Approximate values from a learned model for materials that may not exist (not calculations):

We ran ML-r²SCAN on V$_2$O$_5$ (Cmcm) and found that its binding energy E$_{pol}$ of a hole polaron is 290 meV.
We ran ML-r2SCAN+rVV10 on Ca$_2$MgSnS$_5$ (Cmc2$_1$) and found that its Debye temperature Θ$_D$ based on the mean phonon frequency ⟨ω⟩ is 387 K.
We ran ML-r²SCAN on Ir$_5$Ga (Cmmm) and found that its spectral reflectance R(λ) at 633 nm is 68.1 %.
When Ca2ScO3I (P4/nmm) is calculated with ML-r2SCAN+rVV10, the in-plane electron effective mass m*$_{ab}$ is 0.74 m0.
We ran ML-r²SCAN on PtU$_2$La$_4$ (Fdd2) and found that its V/N is 30.9 A^3/atom.
When Ba$_2$ZnO$_2$F$_2$ (I4/mmm) is calculated with ML-r2SCAN+SOC, the SOC-induced spin-splitting parameter α (conduction band) is 0.0000 eV Å.
We ran ML-r²SCAN on Ag$_2$ZnSiSe$_2$S$_2$ (C2) and found that its effective g$_{33}$ along the optimum direction is 75 mV m/N.
When Y$_2$TeHfO$_6$ (P2$_1$/c) is calculated with ML-r2SCAN+U, the elastic anisotropy (universal index) is 0.54.